Estimated by a model fitted to DFT

tetragonal TiH2(101) covered by L21 Co2FeAl(100) by ML-predicted r2SCAN+rVV10 → ideal work of separation (W_sep) 3.74 J/m2